Values estimated by a neural network for materials that may not exist (not calculations):

ML-DFT-r2SCAN gives TbWO4F [P-1] (remark: 4f levels left out) an estimated least direct gap of 4.97 eV.
ML-DFT-HSE06 predicts that P21H16O [P-1] has an estimated least direct gap of 2.25 eV.
ML-r²SCAN+rVV10 gives Ba9Te8Se7 [P-1] an estimated least direct gap of 1.03 eV.
ML-DFT-HSE06 predicts that potassium yttrium polyphosphate (KYP4O12) [C2/c] has an estimated least direct gap of 7.61 eV.
ML-DFT-r2SCAN predicts that AgOCN [C2] has an estimated least direct gap of 3.23 eV.
ML-r²SCAN+U+rVV10 predicts that AgCuCl3 [P2_1/c] has an estimated least direct gap of 0.99 eV.
ML-DFT-HSE06 gives Zn3WO6 [Pa-3] an estimated least direct gap of 4.09 eV.
ML-DFT-HSE06 predicts that In21GaAs16P6 [R3] has an estimated least direct gap of 0.67 eV.
ML-r²SCAN+rVV10 gives In4Ga3As5S15 [P-1] an estimated least direct gap of 1.53 eV.
ML-DFT-HSE06 gives Li2ZnPdPtF12 [P-1] an estimated least direct gap of 3.34 eV.
ML-DFT-HSE06 gives MgNiP2O7 [P-1] an estimated least direct gap of 5.57 eV.
ML-DFT-HSE06 gives Rb3Ga3N4O10 [Fmmm] an estimated least direct gap of 4.10 eV.
ML-DFT-r2SCAN gives VGaO4 [P3_121] an estimated least direct gap of 3.99 eV.
ML-DFT-r2SCAN predicts that KGaH3 [P6_3/mmc] has an estimated least direct gap of 2.82 eV.
ML-DFT-HSE06 predicts that Ti2Cu2AlSb [I-42d] has an estimated least direct gap of 0.68 eV.
ML-r²SCAN+rVV10 gives Bi2FeTe4 [Pbam] an estimated least direct gap of 0.44 eV.
ML-r²SCAN+U predicts that MoAsO3 [P-1] has an estimated least direct gap of 1.94 eV.
ML-DFT-r2SCAN gives BaBeSiSe4 [Ama2] an estimated least direct gap of 2.81 eV.
ML-r²SCAN+U predicts that RbYbMgO3 [Cmcm] has an estimated least direct gap of 1.85 eV.
ML-DFT-HSE06 predicts that NaSi2(AsO4)3 [R-3] has an estimated least direct gap of 5.79 eV.
ML-DFT-HSE06 predicts that BeZn8Te7Se2 [C2] has an estimated least direct gap of 2.33 eV.
ML-r²SCANh predicts that NaZnGeSb [P2_12_12_1] has an estimated least direct gap of 1.04 eV.
ML-DFT-HSE06 gives Mg3UN4 [P2/c] an estimated least direct gap of 2.78 eV.
ML-DFT-HSE06 predicts that Ba2Mg(BO3)2 [C2/m] has an estimated least direct gap of 6.44 eV.